ML estimates for possibly hypothetical materials:

Crystal & Space group & Theory & Result \\
\hline
Mo5Ge2Si & I4/mcm & ML-r2SCAN & ωp 4.07 eV \\
Mg3RhIn3Ge2 & P-62m & ML-r2SCAN & ωp 4.67 eV \\
Zn3CoNi17Rh9 & Cm & ML-r2SCAN & ωp 3.85 eV \\
Y6SbAs3P2 & C2/m & ML-r2SCAN & ωp 1.79 eV \\
Ca3AgMg3 & Imm2 & ML-r2SCAN & ωp 4.40 eV \\
ScHf4P5 & R-3m & ML-r2SCAN & ωp 5.20 eV \\
LaMgAuTi2 & I-4m2 & ML-r2SCAN & ωp 2.20 eV \\
HfZr3Au2 & P4mm & ML-r2SCAN & ωp 3.59 eV \\
Cu4Zn4Al & I4/mmm & ML-r2SCAN & ωp 8.50 eV \\
La2Rh3Ga2 & Cmcm & ML-r2SCAN & ωp 2.80 eV \\
FeCo7Rh2 & P-1 & ML-r2SCAN & ωp 5.25 eV \\
ZrTaSn4S7 & P4/mmm & ML-r²SCAN+rVV10 & ωp 2.95 eV \\
Sc2Co5C4 & C2 & ML-r2SCAN & ωp 1.86 eV \\
Sr7Pd4 & C2/m & ML-r2SCAN & ωp 2.19 eV \\
MgY6Zn5 & Cmmm & ML-r2SCAN & ωp 3.04 eV \\
LaThBiTe & C2/m & ML-r2SCAN & ωp 3.73 eV \\
Cu5Pd5Se2S3O5 & P-4 & ML-r2SCAN & ωp 1.39 eV \\
NbCr12Ga3 & P4/mmm & ML-r2SCAN & ωp 1.96 eV \\
Hf4Mg4Al2In3Rh5 & R-3m & ML-r2SCAN & ωp 2.80 eV \\
Sc4PtAl3 & P4/mmm & ML-r2SCAN & ωp 3.36 eV \\
Nb3W2Mo & Imma & ML-r2SCAN & ωp 7.33 eV \\
CaLa3Si3Ni4Pd2Rh2 & P-1 & ML-r2SCAN & ωp 2.51 eV \\
Y13Mg6Ga12Os6 & P-6m2 & ML-r2SCAN & ωp 1.79 eV \\
La2TaZn7Ag2 & Pm & ML-r2SCAN & ωp 2.92 eV \\
Cu2Ru3Ge & P63/mmc & ML-r2SCAN & ωp 4.54 eV \\
CdLaCo4P4 & P4/mmm & ML-r2SCAN & ωp 3.95 eV \\
Sc2OsZn & P4/mmm & ML-r2SCAN & ωp 4.84 eV \\
ZrTiNbIrO4 & Pm & ML-r2SCAN & ωp 3.04 eV \\
Mg3Ta3Ga9Ag11 & P2/m & ML-r²SCAN, from the Fermi surface & average plasma frequency ωp 3.79 eV \\
WRh3Ga2 & P4/mmm & ML-r2SCAN & ωp 5.34 eV \\
Gd3Sc7Ge3 & P63/m & ML-r2SCAN & ωp 1.40 eV \\
BaAl2Si2 & P-3m1 & ML-r2SCAN & ωp 1.40 eV \\